Output of a DFT surrogate for real and hypothetical materials.

BPH6 (No. 31) by ML-r2SCAN+rVV10 → average electron effective mass 0.94 m₀
B2OsCdH6 (No. 164) by ML-r²SCAN → average electron effective mass 0.58 m₀
Co2N (No. 58), (211) surface by ML-r²SCAN → specific surface energy 1.32 J m⁻²
LiGa3Te5 (No. 198), vacancy on the Li sublattice by ML-HSE06 (remark: further charges may be stable) → (+1/0) charge transition level above the VBM 0.16 eV